In place of calculations or measurements, all entries below give a machine-learned model's estimate of what the named method would yield. Some random noise has been added.

Entry for substitutional P on the Si site at an interface site in the Hf3Si2/Si(111) stack (remark: an idealized interface): ML-predicted DFT-r2SCAN solute segregation energy (energy with the dopant at its preferred interface site less that with it in the semiconductor) = -0.8 eV.
The segregation energy per atom (most stable interface position minus a position inside the semiconductor) for one vanadium atom in an interstitial position at the C49-TiSi2/SiGe(100) interface (remark: an idealized interface), according to ML-predicted DFT-r2SCAN, is -2.47 eV.
Property: dopant segregation energy (positive if the dopant prefers the semiconductor interior to every interface site); system: the Ge-on-Si substitution at the plane of contact between LaSn3 (relaxed from COD 5910073) and Si(100) (remark: an idealized interface); ML-predicted DFT-r2SCAN value: -0.4 eV.
Going by ML-predicted DFT-r2SCAN, the segregation energy for one Cr atom in an interstitial position placed at the W-on-Ge(100) interface (remark: an idealized interface) should be -2.61 eV.
Within the ML-predicted DFT-r2SCAN approximation, the solute segregation energy (energy with the dopant at its preferred interface site less that with it in the semiconductor) for an extra Ag atom between lattice sites at the IrSi/SiGe(110) interface (remark: an idealized interface) takes the value -2.07 eV.
Estimated best-site segregation energy for the Ti interstitial at the interface of Si(111) with an overlayer of ScSi (CrB type) (remark: an idealized interface) (ML-predicted DFT-r2SCAN): -1.3 eV.
According to ML-predicted DFT-r2SCAN, the dopant segregation energy for Se at a site normally held by Si at an interface site in the Al0.6Nd0.4O1.5/Si(100) stack (remark: an idealized interface; a learned potential made the glass) equals -0.7 eV.
Turning to N substituting for Si at the interface of Si(100) with an overlayer of Y0.6B0.4O1.5 (remark: an idealized interface; a learned potential made the glass), the ML-predicted DFT-r2SCAN segregation energy (negative when the best interface site is more stable than a site inside the semiconductor) amounts to -1.3 eV.
Our ML-predicted DFT-r2SCAN estimate of the segregation energy (negative when the best interface site is more stable than a site inside the semiconductor) for the Ru_i defect at an interface site in the AuGa (relaxed from COD 9008926)/SiGe(110) stack (remark: an idealized interface) is -2.06 eV.
The ML-predicted DFT-r2SCAN result for the dopant segregation energy of B on a host lattice site at the interface of Si(111) with an overlayer of VIr (relaxed from COD 2310206) (remark: an idealized interface) is -1.3 eV.
